Formula; Symmetry; Case; Method; Remark; Result
cubic ScSb(100) on trigonal Mg3Sb2(0001), fit 2; -; -; ML-r2SCAN+rVV10 with HSE06 band edges; this method failed a lab check; E_c − E_F at the interface 0.49 eV
monoclinic Ca2InAlF8; P2/m, #10; -; ML-r²SCAN; -; electron effective mass 0.94 m_0
rhombohedral AgTaN2; R-3m, #166; (01-18) slab, from the bulk band edges; ML-r²SCAN; -; valence band maximum below the vacuum level 5.15 eV
tetragonal K4BaRa2Na2O6; I41/amd, #141; V(Na); ML-r2SCAN with HSE06 band edges; further charges may be stable; trap level E_t − E_v (−1/0) 0.79 eV
VPd6Al; P4/mmm; -; ML-r²SCAN; -; shear modulus 73 GPa
Te in Ti at 500 K; -; -; ML-r²SCAN; -; ΔG_seg at grain boundaries -0.46 eV
face-centered cubic Pt; -; dilute Co impurity; ML-r²SCAN; -; solution enthalpy referenced to the pure solute element -0.65 eV
cubic Ag4(CrO4)Se; P213, #198; (100) slab, from the bulk band edges; ML-r²SCAN; -; valence band maximum below the vacuum level 6.07 eV
Ta4WY5; P4/mmm; -; ML-r²SCAN; -; shear modulus 38.0 GPa
trigonal SrMgNb14Ga4Pt4; P-3m1, #164; -; ML-r²SCAN; -; shear modulus 57 GPa
monoclinic CaLa4Ru2; P21/m, #11; -; ML-GGA-PBEsol; -; enthalpy of formation -0.17 eV/atom
rhombohedral Ge8O7S; R3m, #160; O(i), in the growth that favours it most; ML-r2SCAN+rVV10 with HSE06 band edges; further charges may be stable; formation energy ΔE_f with the Fermi level at the center of the bandgap 0.96 eV
glassy Ta36Te35Se22S7; -; -; ML-r2SCAN+rVV10; a learned potential made the glass; density 8.05 g/cc
amorphous Ge28Sb12As19Se41; -; -; ML-r2SCAN+rVV10; a learned potential made the glass; density 4.86 g/cc
hexagonal BeO(10-10) on top of tetragonal HfO2(001); -; -; ML-r2SCAN+rVV10 with HSE06 band edges; -; VBM of BeO relative to HfO2 0.46 eV
tetragonal K5Hg2F4Br5; I4/mcm, #140; -; ML-r2SCAN+rVV10; -; electron effective mass 0.59 m_0
monoclinic Dy2Mo3Si4; P21/c, #14; (100) slab; ML-RPBE; -; RPBE adsorption energy of H -0.51 eV
orthorhombic Zr3S4; Amm2, #38; -; ML-r²SCAN; without LO-TO splitting; highest optical phonon frequency at Γ 369 cm⁻¹
Al3Ga5Ag6Sb2Se12S2; I-4; at 300 K; ML-r2SCAN+rVV10; -; k_L (no isotope scattering) 0.57 W m⁻¹ K⁻¹
hexagonal Co(10-10) on trigonal ZrS2(0001); -; -; ML-r2SCAN+rVV10 with HSE06 band edges; this method failed a lab check; E_c − E_F at the interface 0.26 eV
orthorhombic Gd2V4Sn3I14; Cmce, #64; -; ML-r2SCAN+rVV10; -; enthalpy of formation -0.91 eV/atom
monoclinic AlScSiO5; C2/c, #15; (10-1) slab; ML-r²SCAN; -; valence band maximum below the vacuum level 7.43 eV
melt-quenched amorphous Fe53Mn24Ta10Mo13; -; -; ML-r²SCAN; a learned potential made the glass; formation energy 0.23 eV/atom
bilayer ZnAl2Se4; -; -; ML-r2SCAN+rVV10; this method failed a lab check; work of adhesion (W_ad) 0.323 J m⁻²